ML estimates for materials that may not exist.

At the ML-r2SCAN level, a (101̄)-oriented LaRhAu surface (#14) shows a workfunction of 3.23 eV.
At the ML-r2SCAN level, a (111)-oriented Ta₃Tc surface (#123) shows a workfunction of 4.23 eV.